# Machine-learning estimates for known or invented materials

We ran ML-r2SCAN on Ba6CuNi3Hg10 [Cmcm] and found that its imaginary part of the dielectric constant due to interband transitions at 1.25 eV is 22.9.

We ran ML-HSE06 on Al2SiTe [P-4m2] and found that its predicted E_gap with SO coupling is 0.98 eV.

When Cs6K9NbTl4As10 [Fmmm] is calculated with ML-r²SCAN+rVV10, the F_vib(100 K) is 6.5 meV per atom.

We ran ML-r²SCAN+rVV10 on MgLa5As6 [C2/m] and found that its imaginary part of the dielectric constant due to interband transitions at 5 eV is 8.8.

We ran ML-r²SCAN+rVV10 on SrGeSb2 [I-42d] and found that its Debye temperature from the mean lattice vibrational frequency is 213 K.

When Ni5Ir7Pt3Rh6 [Imm2] is calculated with ML-r2SCAN, the reflectance R(λ_dip) is 71.3 %.

We ran ML-HSE06 on CsNdCdSe3 [Cmcm] (remark: 4f levels left out) and found that its predicted lowest direct bandgap is 2.99 eV.

When GdPd5 [P6/mmm] is calculated with ML-r2SCAN, the reflectivity (633 nm) is 60.9 %.

We ran ML-r2SCAN on Ho3Hf3Al8Co4Pd4 [Immm] and found that its L* value is 76.9.

We ran ML-r2SCAN on Al2Si2O7 [C2/m] (at T = 300 K) and found that its lattice thermal conductivity κL for 100 nm grains is 9.9 W m⁻¹ K⁻¹.

When ScCoSi [P-62m] is calculated with ML-r2SCAN, the reflectivity (633 nm) is 48.9 %.

We ran ML-r²SCAN+rVV10 on RbNaAl2Te4 [C2/c] and found that its shear wave velocity is 1.46 km s⁻¹.

When Y2CrHfN5 [P2_1] is calculated with ML-r2SCAN, the hole DOS mass mdh is 4.7 m0.

We ran ML-r2SCAN on Sc3Ir4Al [I4/mmm] and found that its −Re(ε)/Im(ε) at a wavelength of 633 nm is 0.41.

We ran ML-r²SCAN+rVV10 on a VN (100) [Fm-3m]/ZnGa2O4 (100) [Fd-3m] junction and found that its shortest interatomic distance across the interface is 1.88 Å.

When CaYCu2Zn2 [P-3m1] is calculated with ML-r2SCAN, the C44 is 17.0 GPa.